Crystal; Symmetry; Functional; Remark; Result
amorphous Al56Pt44 oxide; -; ML-r²SCAN+rVV10; a learned potential made the glass; E_form -2.4 eV atom⁻¹
Ag2MnSe3Te; P21; ML-r²SCAN+rVV10; -; estimated energy gap 0.0 eV